Estimated by a model fitted to DFT

CuAu(110) [P4/mmm] on LaH2(111) [Fm-3m] | ML-r²SCAN+rVV10 | work of separation: 2.29 J m⁻²
CaAgAs(10-10) [P-62m] on BaF2(111) [Fm-3m] | ML-r²SCAN+rVV10 | work of separation: 0.83 J m⁻²
R-3m CaCN2(01-12) on P2/c Lu2WO6(100) | ML-r²SCAN+rVV10 | work of separation: 0.97 J m⁻²
Fe(110) [Im-3m] on ZnGeAs2(100) [I-42d] | ML-r²SCAN+rVV10 (remark: this method failed a lab check: work of separation) | work of separation: 2.56 J m⁻²
R-3c Zr3O(10-11) on C2/m Lu2Si2O7(110) | ML-r²SCAN+rVV10 (remark: this method failed a lab check: work of separation) | work of separation: 1.49 J m⁻²
ZnCl2(010) [Pna21] on Al2O3(100) [C2/m] | ML-r²SCAN+rVV10 | work of separation: 0.4 J m⁻²
Ru2B3(10-12) [P63/mmc] on Ni3S2(10-11) [R32] | ML-r²SCAN+rVV10 | work of separation: 2.6 J m⁻²
Dy(0001) [P63/mmc] on MoB(001) [I41/amd] | ML-r²SCAN+rVV10 | work of separation: 3.78 J m⁻²
Fm-3m Pt(111) on Pnnm RuP2(010) | ML-r²SCAN+rVV10 (remark: this method failed a lab check: work of separation) | work of separation: 3.56 J m⁻²
R-3m CdCl2(0001) on I4/m Ga2Te5(121) | ML-r²SCAN+rVV10 | work of separation: 0.19 J m⁻²
Ti8Se3(001) [C2/m] on TiRe(100) [Pm-3m] | ML-r²SCAN+rVV10 | work of separation: 4.83 J m⁻²
Pd4S(100) [P-421c] on ZrRh3(110) [Pm-3m] | ML-r²SCAN+rVV10 | work of separation: 3.98 J m⁻²
Ti3SiC2(0001) [P63/mmc] on SrSn(010) [Cmcm] | ML-r²SCAN+rVV10 | work of separation: 1.73 J m⁻²
TiIr3(100) [Pm-3m] on TiGa3(101) [I4/mmm] | ML-r²SCAN+rVV10 | work of separation: 4.78 J m⁻²
Bi3Se4(0001) [R-3m] on Ba3As2O8(0001) [R-3m] | ML-r²SCAN+rVV10 (remark: this method failed a lab check: work of separation) | work of separation: 0.21 J m⁻²
CuSe2(001) [Pnnm] on CuSbS2(001) [Pnma] | ML-r²SCAN+rVV10 (remark: this method failed a lab check: work of separation) | work of separation: 0.61 J m⁻²
I-42d AgAlS2(110) on I-42m Cu2HgGeS4(110) | ML-r²SCAN+rVV10 | work of separation: 0.98 J m⁻²
Sn(100) on MoSi2(001) | ML-r²SCAN+rVV10 (remark: this method has passed no lab check, and failed one on pairs that react) | work of separation: 1.59 J m⁻²
MgV2O6(10-1) [C2/m] on Ag2SiO3(001) [P212121] | ML-r²SCAN+rVV10 | work of separation: 0.57 J m⁻²
Cmcm Pd3Te2(010) on P-6m2 WC(10-11) | ML-r²SCAN+rVV10 | work of separation: 3.13 J m⁻²
C2/m As2Te3(001) on Pnma Sb2Se3(100) | ML-r²SCAN+rVV10 | work of separation: 0.22 J m⁻²
ZrSi2(010) [Cmcm] on CaCN2(11-20) [R-3m] | ML-r²SCAN+rVV10 (remark: this method failed a lab check: work of separation) | work of separation: 0.9 J m⁻²
Pa-3 PdAs2(100) on Fm-3m SrS(100) | ML-r²SCAN+rVV10 (remark: this method failed a lab check: work of separation) | work of separation: 0.64 J m⁻²
Ti5Si3(0001) [P63/mcm] on Pd2Si(0001) [P-62m] | ML-r²SCAN+rVV10 | work of separation: 3.65 J m⁻²
Te2O5(100) [P21] on GeSe(100) [Pnma] | ML-r²SCAN+rVV10 | work of separation: 1.3 J m⁻²
Ti3AlN(110) [Pm-3m] on CoSi(100) [P213] | ML-r²SCAN+rVV10 | work of separation: 4.03 J m⁻²
CrN(100) [Fm-3m] on CdZnTe2(100) [P-4m2] [zincblende (110)] | ML-r²SCAN+rVV10 | work of separation: 0.54 J m⁻²
Bi4Se3(0001) [R-3m] on VRh3(100) [Pm-3m] | ML-r²SCAN+rVV10 | work of separation: 2.75 J m⁻²
Bi2Al4O9(010) [Pbam] on ZnSe(110) [F-43m] | ML-r²SCAN+rVV10 | work of separation: 0.41 J m⁻²
TaC(100) [Fm-3m] on Ce2N2Se(01-11) [P-3m1] | ML-r²SCAN+rVV10 (remark: this method failed a lab check: work of separation) | work of separation: 1.43 J m⁻²
ZnSb(100) [Pbca] on LiF(100) [Fm-3m] | ML-r²SCAN+rVV10 | work of separation: 0.13 J m⁻²
P42/mnm FeGa3(001) on P4/nmm LaCuOS(001) | ML-r²SCAN+rVV10 | work of separation: 1.98 J m⁻²